Machine-learning estimates for materials that may not exist (not first-principles results).

We ran ML-r2SCAN+U on Mg3Cu3PdO8 (space group R-3m) (at 300 K) and found that its isochoric heat capacity is 3.08 MJ/(m³ K).
We ran ML-r2SCAN meta-GGA on rubidium scandium hafnium sulfide (RbScHfS$_{4}$) (space group Imma) (at 300 kelvin) and found that its isochoric heat capacity is 1.44 MJ/(m³ K).